Estimated by a model fitted to DFT

Within estimated r2SCAN+rVV10, inverse perovskite Ti₃AlN (110) covered by cubic Ti₂C (110) is found to have an interface separation energy of 4.81 J/m^2. rhombohedral Sb₂Te₃ (0001) covered by hexagonal TaS₂ (0001) was studied in estimated r2SCAN+rVV10 (remark: this method failed a lab check: work of separation), where its interface separation energy equals 0.33 J/m^2.